Estimates, from a fitted model

For each compound: ML-estimated lattice constant c [ångströms]; ML-estimated formation enthalpy [eV/atom]
Sr2BiRuO6 (P-3m1) = 10.50, -2.1
Hf0.62Zr0.38GeO4 (I41/amd) = 6.90, -2.9
K3As3B2O12 (P-62m) = 7.65, -2.0
N13Sn5 (P-3m1) = 8.11, 0.37
Nd6RuSb2 (P-62m) = 5.61, -0.72
ordered Zn0.5Hg0.5C2N2O2 (I-4) = 7.57, -0.43
Ba9Ni7O21 (R-3c) = 13.83, -2.1
CsFe3H6S2O14 (R-3m) = 15.89, -1.5
Nd3Ru4In12 (P63/mmc) = 7.13, -0.43
GeRb2Se4Zn (I-42m) = 7.96, -1.0
SmSb2Pd (P4/nmm) = 9.82, -0.9
KCdSb (P4/nmm) = 7.97, -0.46
RbBaCO3F (P-62m) = 5.10, -2.6
NdAu3F12 (R-3c) = 14.50, -1.9
ScP0.8V0.2O4 (I41/amd) = 6.32, -3.2
KPrCl4 (P-6) = 6.37, -2.6
Ce5AgGe3 (P63/mcm) = 7.72, -0.74
LuCl3O12 (P63/m) = 6.18, -0.63
Sn2RhAu4 (I-4c2) = 11.77, -0.19
CeCu2Si1.09Ge0.91 (I4/mmm) = 9.75, -0.58
Zr0.08Ti0.92B2 (P6/mmm) = 3.757, -1.1
MgFe4Ce (P6/mmm) = 4.443, -0.09
HfTi2Pt4Bi4 (I-42m) = 11.05, -0.63
Y26In9Ru8 (P4/mbm) = 10.16, -0.50